Machine-learning estimates, not calculations

LaGa2(10-12)/RuAl(110) by ML-r2SCAN+rVV10 => work of separation 3 J/m²
Cu3Ge(100)/BaSnO3(110) by ML-r2SCAN+rVV10 (remark: this method failed a lab check: work of separation) => work of separation 1.25 J/m²
Ir3Ge7(110)/Zr5Te6(10-11) by ML-r2SCAN+rVV10 => work of separation 1.53 J/m²
Ca(001) in contact with Nb-terminated NbB2(0001) by ML-r2SCAN+rVV10 (remark: this method has passed no lab check, and failed one on pairs that react) => work of separation 2.03 J/m²
Y(0001) on Mo5Si3(101) (W5Si3 structure) by ML-r2SCAN+rVV10 (remark: this method has passed no lab check, and failed one on pairs that react) => work of separation 3.55 J/m²
Au(110)/Ni3Si(100) by ML-r2SCAN+rVV10 => work of separation 3.15 J/m²
YCrO3(001)/YAlO3(001) by ML-r2SCAN+rVV10 => work of separation 3.84 J/m²
SrNbO3(010)/Pb2O3(10-1) by ML-r2SCAN+rVV10 (remark: this method failed a lab check: work of separation) => work of separation 3.16 J/m²
WB(001)/PbS(100) by ML-r2SCAN+rVV10 (remark: this method failed a lab check: work of separation) => work of separation 1.18 J/m²
TiN(001) in contact with ZnWO4(010) by ML-r2SCAN+rVV10 (remark: this method failed a lab check: a work of adhesion's change between two substrates) => work of separation 0.93 J/m²
Cr3C(010)/Pb2OClF(001) by ML-r2SCAN+rVV10 (remark: this method failed a lab check: work of separation) => work of separation 1.68 J/m²
Pnnm CaBr2(100) on P21/c XeF3(10-1) by ML-r2SCAN+rVV10 => work of separation 0.5 J/m²